compound & space group & theory & birefringence at 589 nm \\
\hline
PaO(SeO4) & C2/c & ML-r2SCAN shifted to the HSE06 gap + spin-orbit coupling & 0.203 \\
KSi₂P₈H₁₈I₅ & Fdd2 & ML-r2SCAN+rVV10 shifted to the HSE06 gap & 0.065 \\
CdSrOS & Pna2₁ & ML-r2SCAN shifted to the HSE06 gap & 0.079 \\
CrLaO₄ & P2₁/c & ML-r2SCAN+U shifted to the HSE06 gap & 0.189 \\
Ca2MgTe3 & C2/c & ML-r2SCAN+rVV10 shifted to the HSE06 gap & 0.0129 \\
Zn₂RbTlCl₆ & R3̄ & ML-r2SCAN+rVV10 shifted to the HSE06 gap & 0.036 \\
SnCs₂Cl₂Br₄ & I4/mmm & ML-r2SCAN+rVV10 shifted to the HSE06 gap & 0.048 \\
CoCdF₅ & P2₁/c & ML-r2SCAN+U shifted to the HSE06 gap & 0.086 \\